Values estimated by a neural network for known or invented materials (not calculations).

Compound & Space group & System & Functional & Remark & Result \\
\hline
bilayer of Ta₂TeO₆ & - & - & ML-r2SCAN+rVV10 & this method failed a lab check & ideal work of separation 0.474 J/m^2 \\
CoSb & Pnma & Co and Sb on each other's sites, charge: 0 & ML-DFT-r2SCAN & - & formation energy of a close antisite pair 4.38 eV \\
Pr2O2Te & I4/mmm & - & ML-DFT-r2SCAN & - & εs 20.4 \\
Nb5Te4 on 6H-SiC(000-1) & - & - & ML-r2SCAN with HSE06 band edges & this method failed a lab check & n-type barrier height 1.36 eV \\
Cs9Rb9Ti6In2O24 & P21/c & - & ML-DFT-r2SCAN & - & high-frequency dielectric constant ε∞ (r2SCAN) 2.97 \\
rhombohedral Ba₂Mg₁₆Zn & R3m, no. 160 & - & ML-DFT-r2SCAN & - & intraband plasma frequency 3.01 eV \\
hexagonal SrPd₃Ir₂ & P6/mmm, no. 191 & - & ML-DFT-r2SCAN & - & predicted bandgap 0.00 eV \\
monoclinic LaAc₄Pt₄ & C2/m, no. 12 & (001) face & ML-RPBE & - & E_ads(C) from RPBE 3.65 eV \\